Estimates for ideal, clean interfaces

P-6m2 NbN(10-11) on Cmcm ZrGe2(010); surrogate r2SCAN+rVV10; work per unit area to separate the interface into two free surfaces: 3.68 J m-2
Ti(0001) on V-ended SrVO3(001) (cubic perovskite structure); surrogate r2SCAN+rVV10 (remark: this method has passed no lab check, and failed one on pairs that react); reversible work per unit area to separate the interface into two free surfaces: 3.99 J m-2
V6C5(0001) [P3_112] covered by ZrSi2(010) [Cmcm]; surrogate r2SCAN+rVV10; work per unit area to separate the interface into two free surfaces: 4.5 J m-2
MoN(10-10) [P6_3mc] covered by ScPt3(100) [Pm-3m]; surrogate r2SCAN+rVV10; work per unit area to separate the interface into two free surfaces: 3.89 J m-2
Fm-3m PrH2(110) on P42/mnm MnF2(110); surrogate r2SCAN+rVV10 (remark: this method failed a lab check: work of separation); work per unit area to separate the interface into two free surfaces: 1.42 J m-2
Ca(111) on ruthenium diboride-structured RuB2(110); surrogate r2SCAN+rVV10 (remark: this method has passed no lab check, and failed one on pairs that react); reversible work per unit area to separate the interface into two free surfaces: 2.62 J m-2
CoAl(110) on Pd-terminated delafossite-structured PdCoO2(0001); surrogate r2SCAN+rVV10 (remark: this method has passed no lab check, and failed one on pairs that react); reversible work per unit area to separate the interface into two free surfaces: 5.02 J m-2
CuBr(110) [F-43m] covered by CsPbBr3(100) [Pm-3m]; surrogate r2SCAN+rVV10; work per unit area to separate the interface into two free surfaces: 0.31 J m-2
Pd(111) [Fm-3m] covered by Pd2Si(10-10) [P-62m]; surrogate r2SCAN+rVV10; work per unit area to separate the interface into two free surfaces: 3.69 J m-2
P42/mnm CrO2(100) on P4/nmm SnO(001); surrogate r2SCAN+rVV10 (remark: this method failed a lab check: work of separation); work per unit area to separate the interface into two free surfaces: 0.48 J m-2
YbIn(110) [Pm-3m] covered by Tl(10-11) [P6_3/mmc]; surrogate r2SCAN+rVV10; work per unit area to separate the interface into two free surfaces: 1.26 J m-2
Sn(100) on Zr-ended ZrB2(0001) (aluminium diboride structure); surrogate r2SCAN+rVV10 (remark: this method has passed no lab check, and failed one on pairs that react); reversible work per unit area to separate the interface into two free surfaces: 3.28 J m-2
Ge(100) [Fd-3m] covered by Ir(100) [Fm-3m]; surrogate r2SCAN+rVV10 (remark: this method failed a lab check: work of separation); work per unit area to separate the interface into two free surfaces: 3.55 J m-2
YbHg(111) [Pm-3m] covered by Lu(0001) [P6_3/mmc]; surrogate r2SCAN+rVV10; work per unit area to separate the interface into two free surfaces: 2.23 J m-2
BeO(10-10) [P6_3mc] covered by ZrTe(10-10) [P-6m2]; surrogate r2SCAN+rVV10 (remark: this method failed a lab check: work of separation); work per unit area to separate the interface into two free surfaces: 0.32 J m-2
In(001) [I4/mmm] covered by La(0001) [P6_3/mmc]; surrogate r2SCAN+rVV10; work per unit area to separate the interface into two free surfaces: 2.04 J m-2